Estimates, from a fitted model

# ML-estimated band gap [eV]; ML-estimated bulk modulus B [gigapascals]; ML-estimated thermal conductivity [W/(m K)]; ML-estimated melting temperature [kelvin]
Fe0.75Hg6.75As4Cl6 | 1.7 35.1 0.57 607
B0.0306Al0.9894In1.96Ga1.02P4 | 2.2 79 7.6 1370
N0.1As1.9O3 | 3.8 23.0 1.7 648
InCs9N3Cl3 | 1.4 15.7 0.51 724
Nd2Zr1.97Ti0.03O7 | 4.6 164 1.8 2503
Ba3ZrSe7 | 1.6 37.6 0.68 1412
Ba0.95Co0.05O2 | 2.2 68 1.6 1413
Gd0.96Lu0.04VO3 (Pnma) | 1.5 174 4.8 2433
tetragonal NiSb2O5.85Se0.15 (P42/mnm) | 2.6 193 16 1684
Sr4WN4Cl2 | 2.9 52 1.9 1520
Cd0.5In2.25Ag0.25Te2.8O1.2 | 1.0 33.1 0.79 1045
NaAl(IO3)4 | 4.4 32.5 1.1 751
orthorhombic Sr3Er2(AsS4)4 (Pbcn) | 2.3 35.4 1.0 1066
YP0.95As0.05S4 | 3.0 44.9 1.9 1249
K2NbAgSe4 | 2.2 17.9 0.79 992
Na3LuIn2Mo4O14 | 1.8 127 2.5 1501
Tl2SBr2 | 2.1 17.6 0.34 562
Zn0.46Sn0.54Se | 1.3 38.3 1.4 1020
NaZr2InO6 (Pbca) | 4.5 147 3.4 2075
La5Cu5.697Pb0.633S7O4 | 2.2 82 1.2 1580
GaAgS0.41Se1.59 | 2.0 54 0.62 1116
Tl0.005SePb0.995 | 0.23 52 1.7 1340
Al3Ag3GeTe8 | 1.0 33.0 0.71 1004
Hf0.96Zr0.04Al4C4 | 1.2 180 8 2270